Machine-learning estimates, not calculations

With ML-r2SCAN+rVV10, we obtain for Cu₃NbS₄(110) covered by BaSiN₂(010) a work of separation of 0.94 J/m².
With ML-r2SCAN+rVV10, we obtain for SrS(100) covered by YSb(100) (remark: this method failed a lab check: work of separation) a work of separation of 1.07 J/m².
With ML-r2SCAN+rVV10, we obtain for KZnF₃(110) covered by Cr₂AlC(101̄0) (remark: this method failed a lab check: work of separation) a work of separation of 0.49 J/m².
Calculations on WB₂(0001) covered by Os(101̄1) with ML-r2SCAN+rVV10 yield a work of separation of 7.09 J/m².
Calculations on I41/amd YSi2(001) on P63/mcm Sc5Ge3(10-10) with ML-r2SCAN+rVV10 yield a work of separation of 2.58 J/m².
Calculations on Pt₃Sn(111) bonded to B-terminated ZrB₂(0001) with ML-r2SCAN+rVV10 (remark: this method has passed no lab check, and failed one on pairs that react) yield a work of separation of 3.66 J/m².
Calculations on I4/mmm WSi2(101) on Pa-3 ZnSe2(110) with ML-r2SCAN+rVV10 (remark: this method failed a lab check: work of separation) yield a work of separation of 1.88 J/m².
With ML-r2SCAN+rVV10, we obtain for WC(101̄0) covered by Mo₃B₂(110) a work of separation of 5.5 J/m².
Calculations on cubic TaN(100) covered by NdPt₂(110) with ML-r2SCAN+rVV10 yield a work of separation of 2.38 J/m².
Calculations on BaAg₂(011) covered by HgPo(110) with ML-r2SCAN+rVV10 yield a work of separation of 1.6 J/m².
With ML-r2SCAN+rVV10, we obtain for P63/mmc Zr(0001) on R-3m NaYS2(0001) (remark: this method failed a lab check: work of separation) a work of separation of 0.67 J/m².
Calculations on Ba₂PbO₄(110) covered by FeRh(111) with ML-r2SCAN+rVV10 (remark: this method failed a lab check: work of separation) yield a work of separation of 3.16 J/m².